# Output of a DFT surrogate for real and hypothetical materials (not simulated directly)

ML-DFT (r2SCAN) run on EuSc(BO3)2 (R-3) finished: effective mass of a hole (m*_h) = 2.9 m_e
ML-DFT (r2SCAN) run on LiNa2CsH4 (Cmcm) finished: effective mass of a hole (m*_h) = 2.3 m_e
ML-r2SCAN+rVV10 run on C8H8N2S (P-1) finished: effective mass of a hole (m*_h) = 7 m_e
ML-DFT (r2SCAN) run on NaSr2SiSbMo2O12 (P-1) finished: effective mass of a hole (m*_h) = 11 m_e